Surrogate-model predictions

P63/mmc Ta4AlC3(0001) on Pm-3m CsPbBr3(100) | ML-predicted r2SCAN+rVV10 (remark: this method failed a lab check: work of separation) | ideal work of separation (W_sep): 1.51 J/m^2